Estimates from a network trained on simulations for materials that may not exist:

gallium tantalate (space group C222) was studied in ML-r²SCAN, where its estimated band gap Eg equals 3.72 eV.

a-Fe39Ge23Te38 was studied in ML-r2SCAN+rVV10 (remark: a learned potential made the glass), where its mass per unit volume equals 6.18 g/cc.